Properties predicted by machine learning for materials that may not exist

At the ML-r²SCAN level, TiNiRhGa (Cm) shows an E_f of -0.70 eV/atom.

At the ML-r²SCAN+rVV10 level, cubic Fe4N(100)/orthorhombic ScAlO3(100) (remark: this method failed a lab check) shows a work of separation of 2.06 J m⁻².

At the ML-HSE level, MgGaAlO4 (C2/c) shows an estimated bandgap of 5.47 eV.

According to ML-r²SCAN+rVV10, a neutral Ba vacancy in Ag1 Ba1 S2 Sc1 Se1 (Cmcm) (Ba-rich) has an E_form of 6.06 eV.

At the ML-r²SCAN on a learned potential's paths level, Nd vacancy hopping in Nd1 Sb12 W4 (Im-3) (path: the easiest) shows an E_m of 3.45 eV.

At the ML-r²SCAN+rVV10 level, La9 N3 Pd1 Sn2 (P4/nmm) shows a plasma frequency of 2.74 eV.

At the ML-r²SCAN with HSE06's shift level, glassy Si0.54Y0.31Al0.15O1.59N0.12 (remark: a learned potential made the glass; this method failed a lab check) shows an estimated optical band gap (Tauc) of 5.79 eV.

According to ML-r²SCAN with hybrid band edges, the a-Ge0.9Y0.1O1.95–4H-SiC interface (remark: a learned potential made the glass; this method failed a lab check) has an electron tunneling barrier of 0.02 eV.